A fitted model's guesses for known or invented materials

According to ML-r²SCAN+U, Co1 Na4 O4 in P1̄, #2 has an electron effective mass of 23.1 mₑ. According to ML-r²SCAN+rVV10, Be1 Te2 Zn1 in P4̄m2, #115 has an electron effective mass of 0.36 mₑ. According to ML-r²SCAN+rVV10, Br1 Cu2 Hg1 I3 in Cm, #8 has an electron effective mass of 0.252 mₑ. At the ML-r²SCAN+rVV10, without spin-orbit coupling, over all directions level, BaGeF6 in P-31c shows an electron effective mass of 0.61 mₑ. According to ML-r²SCAN+rVV10, C4H14Li2O12P4 in C2/c has an electron effective mass of 0.73 mₑ. At the ML-r²SCAN+rVV10 level, Al1 Br6 Y1 in C2/c, #15 shows an electron effective mass of 2.29 mₑ. According to ML-r²SCAN+rVV10, Ag8 Cs3 K9 Na4 Sb8 in Pc, #7 has an electron effective mass of 0.43 mₑ. According to ML-r²SCAN+rVV10, without spin-orbit coupling, over all directions, Fe1 K4 Te3 in P3̄, #147 has an electron effective mass of 11.1 mₑ. According to ML-r2SCAN meta-GGA, As1 Ba3 O6 in Cmc2₁, #36 has an electron effective mass of 5.4 mₑ. According to ML-r²SCAN+rVV10, Cs2Rb4Zn2CdBr12 in P1 has an electron effective mass of 0.49 mₑ. According to ML-r2SCAN meta-GGA, Cd3Al2(SeO3)6 in P21/c has an electron effective mass of 2.47 mₑ. At the ML-r²SCAN+rVV10 level, Al3 Mg2 N9 Sr3 Ti2 in C2/m, #12 shows an electron effective mass of 1.29 mₑ. According to ML-r2SCAN meta-GGA, Mn1 Pa1 Pt1 S6 in C2/c, #15 has an electron effective mass of 1.63 mₑ. At the ML-r²SCAN+rVV10 level, Ba1 S8 Sn7 in R3, #146 shows an electron effective mass of 0.71 mₑ. At the ML-r²SCAN+rVV10 level, C₅H₉NO₅Y in P1̄, #2 shows an electron effective mass of 8.6 mₑ. At the ML-r²SCAN+U level, Nb1 O6 Sn2 V1 in P2₁, #4 shows an electron effective mass of 6.4 mₑ. At the ML-r²SCAN+rVV10 level, Al1 In1 Te3 in Cmc2₁, #36 shows an electron effective mass of 0.41 mₑ. According to ML-r²SCAN+U, Cr2 O6 Sn1 Zn1 in R3, #146 has an electron effective mass of 1.14 mₑ. According to ML-r2SCAN meta-GGA, Se2O5 in P21 has an electron effective mass of 1.87 mₑ. According to ML-r²SCAN+rVV10, YAgGeTe3 in P21/m has an electron effective mass of 0.38 mₑ. At the ML-r²SCAN+rVV10 level, Ac6H12N2O8S3Cu in P21 shows an electron effective mass of 9.9 mₑ. According to ML-r²SCAN+rVV10, Bi1 Cl11 Cs4 Na2 Sn1 in Imm2, #44 has an electron effective mass of 0.77 mₑ. According to ML-r²SCAN+rVV10, Au1 I4 K1 in P2₁/c, #14 has an electron effective mass of 0.83 mₑ. According to ML-r2SCAN meta-GGA, Bi1 F1 O2 Sr1 in P2₁/m, #11 has an electron effective mass of 0.89 mₑ. At the ML-r²SCAN+U level, Ni2Ga3O8 in P-1 shows an electron effective mass of 3.7 mₑ. At the ML-HSE06 with spin-orbit coupling where it matters, over all directions level, Cd4 O1 S3 in I4̄2m, #121 shows an electron effective mass of 0.162 mₑ. At the ML-HSE06 hybrid DFT level, ordered In₀.₅Ga₁.₅O₃ in P2₁/c, #14 shows an electron effective mass of 0.251 mₑ. At the ML-r2SCAN meta-GGA level, As2 Cs4 F14 Sn1 in P1̄, #2 shows an electron effective mass of 2.9 mₑ. According to ML-r²SCAN+rVV10, Al3H5Se3N12O16 in P21/m has an electron effective mass of 9.4 mₑ. At the ML-r²SCAN+U level, Rb2PbCuF6 in Fm-3m shows an electron effective mass of 2.53 mₑ. At the ML-r²SCAN+U+rVV10 level, Ag1 Br8 Hg2 Tl1 in R3̄, #148 shows an electron effective mass of 0.32 mₑ. At the ML-r2SCAN meta-GGA level, Ac1 Mg2 N4 V1 in Pmn2₁, #31 shows an electron effective mass of 1.94 mₑ.